Values estimated by a neural network for real and hypothetical materials (not first-principles results)

Formula & Space group & Case & Method & Remark & Transition level above valence band (+1/0) [eV] \\
\hline
YGa3N4 & Cm & nitrogen-on-gallium antisite defect & ML-r²SCAN with HSE06 band edges & further charges may be stable & 1.4 \\
CuNbS3 & Pnma & nitrogen incorporated on the sulfur sublattice & ML-HSE06 hybrid DFT & further charges may be stable & 0.2 \\